Sn₀.₈₂La₀.₁In₀.₀₈O₁.₉₁ glass / ML-r²SCAN+rVV10 (remark: a learned potential made the glass) / average coordination number of the cations 6.0
cubic AgCu₄Na in #216 / ML-r2SCAN / calculated density 7.6 g/cm^3
tetragonal Fe₂HfCrCa in #119 / ML-r2SCAN / universal anisotropic index 0.4
hexagonal Ga₃YO₂ in #191 / ML-r2SCAN / ε_2^inter(1.25 eV) 16
Tl2Te3O7 in P-1, at 300 K / ML-r2SCAN / thermal diffusivity α (lattice only) 0.32 mm²/s
BaMg₂P₂(0001) [P3̄m1]/AgScSe₂(101̄0) [P3̄m1] heterojunction / ML-r²SCAN+rVV10 with HSE06 band edges / barrier height for electrons going from the substrate to the film 0.2 eV
Zr(0001) [P6₃/mmc] on a ZnSb₂O₆(100) [P4₂/mnm] substrate / ML-r²SCAN+rVV10 / minimum interfacial distance 2.0 Å
Sr3Nb4O12Br2 in R-3m / ML-r2SCAN / effective mass of electrons in the (001) plane 0.8 m₀
C4H10CuW2O4 in C2/m / ML-r²SCAN+rVV10 shifted to the HSE06 gap / long-wavelength refractive index 1.9
orthorhombic Cu₂TiZr₂ in #71 / ML-r2SCAN / solar absorptivity of the opaque material 37 %
LaYAg2Ga2 in P-3m1 / ML-r2SCAN / ε_2^inter(1 eV) 31
CuAlS₂(110) [I4̄2d]/Si(111) [Fd3̄m] heterojunction / ML-r²SCAN+rVV10 with HSE06 band edges / barrier height for electrons going from the substrate to the film 0.8 eV